The numbers that follow are not calculations or measurements: all are machine-learned estimates of what the specified method would give. Some random noise has been added.

Method: ML-predicted HSE; property: E_b (neutral defects, positive if bound); structure: B_i–Ba_Ge in zinc-blende SiGe (F-43m, an ordered alloy); value: about 3.58 eV.
In this work, the interstitial-to-cluster binding energy for α-germanium containing Ti at an interstitial site attached to a dopant-vacancy complex of composition S4V (remark: all defects neutral) at the ML-predicted HSE level is 2.2 eV.
The value we adopt for the ML-predicted HSE binding energy of the complex for neutral pair from neutral constituents (positive if bound) of a defect pair of O at an interstitial site and a substitutional Al dopant in diamond-cubic germanium (#227) is about 1.03 eV.
For the total binding energy (neutral cluster relative to all its separate neutral parts, positive if bound) for a vacant site bordered by three Be and one Sn in substitutional positions in diamond-cubic Ge (Fd-3m), the ML-predicted HSE value is 2.7 eV.
In the case of a vacancy whose nearest neighbours include one Al and three Bi in α-germanium, the full dissociation energy (cost of separating the cluster into a vacancy and individual dopants, all neutral) from ML-predicted HSE is 5.3 eV.
Entry for the defect in silicon (Si) made by adding the Zn_i defect to a complex of one vacancy and three Se on adjoining lattice sites: ML-predicted HSE interstitial binding energy (relative to the existing neutral cluster and a distant neutral interstitial, positive if bound) = 2.5 eV.
Q: What is the ML-predicted HSE binding energy (positive if they attract) (between neutral defects) for Sr on Ge's site next to interstitial Co in diamond-cubic Ge (Fd-3m)? A: 1.84 eV.
Result for Si-site As complexed with Ge-site Ru (As_Si–Ru_Ge) in zincblende SiGe (an ordered alloy), ML-predicted HSE level, binding energy Eb (neutral defects, energy released on pairing): 1.3 eV.
Going by ML-predicted HSE, the binding energy of the added interstitial for a monovacancy with one Zn substituted in its first shell in Si-I with an extra Zn atom between lattice sites attached (remark: all defects neutral) should be 4.3 eV.
ML-predicted HSE pair binding energy (neutral pair from neutral constituents, positive = bound) for the scandium–vacancy pair (Vac_{Si}–Sc_{Si}) in silicon: 3.53 eV.
Applied to H on Si's site next to interstitial Ta in zinc-blende SiGe (F-43m, an ordered alloy), ML-predicted HSE gives the association energy (neutral pair from neutral constituents, energy released on pairing) as about 2.7 eV.
With ML-predicted HSE, the interstitial detachment energy (cost of moving the added interstitial far from the cluster, all species neutral) for the vacancy-centred C3V cluster in diamond cubic Si (Fd-3m) after capturing an interstitial Na atom is 4.4 eV.
Applied to a substitutional strontium impurity paired with a substitutional niobium impurity in Si, ML-predicted HSE gives the complex binding energy (energy cost of separating the pair) for neutral pair from neutral constituents as 3.70 eV.
Our ML-predicted HSE estimate of the incremental binding energy (separate cluster and interstitial minus the combined complex, all neutral) for the Zn interstitial trapped by the Be2V cluster in germanium is 3.5 eV.
Q: What is the ML-predicted HSE total vacancy-dopant binding energy for the InS3V complex in diamond-cubic Ge (Fd-3m) (remark: all defects neutral)? A: about 6.89 eV.
For the binding energy (energy cost of separating the pair) for neutral defects for Mn on Si's site next to O on Si's site in diamond cubic Si (Fd-3m), the ML-predicted HSE value is about 1.75 eV.
Question: For a copper-on-germanium substitution complexed with a magnesium-on-germanium substitution in zinc-blende SiGe (F4̄3m, #216, atomically ordered alloy), what is the binding energy of the complex (isolated defects minus complex) for neutral defects in ML-predicted HSE? Answer: 0.72 eV.
